Surrogate-model predictions for real and hypothetical materials (not calculations).

SrLa₂S₂F₄ (space group I4/mmm) by ML-HSE06 → predicted energy gap 2.82 eV
CaBi₂Te₄ (space group P6̄) by ML-HSE06 → predicted energy gap 1.19 eV
Cd12Zn4TeSe15 (space group R3m) by ML-HSE06 → predicted energy gap 1.34 eV
Am2SnI2 (space group R-3m) by ML-HSE06 → predicted energy gap 0.04 eV